Machine-learning estimates, not calculations

compound  method  remark  work of separation [J/m²]
Co(100) [Fm-3m] grown on Cu2CdSiS4(010) [Pmn2_1]  ML-estimated r2SCAN+rVV10  this method failed a lab check: work of separation  1.55
NbP(001) [I4_1md] grown on ScSe(100) [Fm-3m]  ML-estimated r2SCAN+rVV10  -  1.96